{"compound": "amorphous Zr51C49 oxynitride with 34% N", "method": "ML-r2SCAN with HSE06's shift", "remark": "a learned potential made the glass; this method failed a lab check", "predicted Tauc gap [eV]": 3.54}
{"compound": "SrF2(111) (Fm-3m) grown on Cu2MgSiSe4(010) (Pmn21)", "method": "ML-r2SCAN+rVV10 with HSE06 band edges", "valence offset (film less substrate) [eV]": -4.49}
{"compound": "Dy3Tm21Cr7RuO48", "space_group": "P21", "method": "ML-r2SCAN", "formation energy [eV per atom]": -3.49}
{"compound": "LaAgTe2", "space_group": "Fddd", "method": "ML-r2SCAN and r2SCAN+rVV10", "electronic permittivity": 9.7}